MnAcLiBr$_{2}$O$_{3}$ (P1) | ML-r2SCAN | ΔH$_{f}$: -2.37 eV atom⁻¹
lead(111) deposited on scandium phosphate (100) | ML-r²SCAN+rVV10 with HSE06 band edges | Schottky barrier height for electrons: 1.73 eV
Cu(111) on NaF(110) (rock salt structure) | ML-r²SCAN+rVV10 (remark: this method failed a lab check) | work of separation (WoS): 0.54 J/m²
Ga$_{2}$In$_{2}$LaN$_{5}$ (Cm), lanthanum vacancy, under the most favorable growth conditions for the defect | ML-r²SCAN with HSE06 band edges (remark: further charges may be stable) | formation energy with the Fermi level at midgap: 4.77 eV
(11$\bar{1}$)-oriented Au$_{2}$MgBaCl$_{2}$F$_{8}$ surface (Cc), from the bulk band edges | ML-HSE06 | valence band maximum below the vacuum level: 9.11 eV
interface between ZrCr$_{2}$ and SiGe(100) | ML-r2SCAN | areal energy density of the interface: -0.19 J/m²
amorphous Ga$_{18}$Te$_{44}$S$_{38}$ | ML-r²SCAN+rVV10 (remark: a learned potential made the glass) | ΔE$_{form}$: -0.25 eV atom⁻¹
In$_{4}$PdTi$_{5}$ (P4/mmm) | ML-r2SCAN | plasma frequency ω$_{p}$: 3.13 eV
La$_{0.5}$Y$_{0.5}$Al$_{0.5}$Sc$_{0.5}$O$_{3}$/lanthanum yttrium oxide interface, pseudomorphic on SrZr$_{0.75}$Ti$_{0.25}$O$_{3}$(001) | an ML model of a dielectric-dependent hybrid + spin-orbit coupling (remark: this method failed a lab check) | valence band lineup (La$_{0.5}$Y$_{0.5}$Al$_{0.5}$Sc$_{0.5}$O$_{3}$ measured from LaYO$_{3}$): 0.04 eV
Mo$_{3}$V on amorphous hafnium oxide | ML-r2SCAN (remark: a learned potential made the glass; this method failed a lab check) | gate electrode EWF: 3.83 eV
AlP$_{0.75}$As$_{0.25}$/Ga$_{0.8125}$In$_{0.1875}$P interface, pseudomorphic on GaAs(110) | ML-HSE06 + spin-orbit coupling (remark: this method failed a lab check) | valence band lineup (AlAs$_{0.25}$P$_{0.75}$ measured from In$_{0.1875}$Ga$_{0.8125}$P): -0.42 eV
amorphous Si$_{0.93}$Mg$_{0.07}$O$_{1.175}$N$_{0.503}$ | ML-r2SCAN (remark: a learned potential made the glass) | ε$_{s}$: 5.56
Rb$_{2}$Er$_{2}$TePbS$_{8}$ (Pnma), sulfur vacancy diffusion, ion charge: -2, path: the easiest | ML-HSE06 on a learned potential's paths | diffusion barrier: 0.79 eV
Ag$_{2}$La (Fd$\bar{3}$m) | ML-r2SCAN | shear modulus G: 20.0 GPa
Sn$_{3}$Zn$_{2}$CuMg$_{3}$ (P3m1) | ML-r2SCAN | plasma frequency ω$_{p}$: 5.09 eV
Nb5S8 (P312) | ML-r²SCAN+D4 | bulk elastic modulus: 78 GPa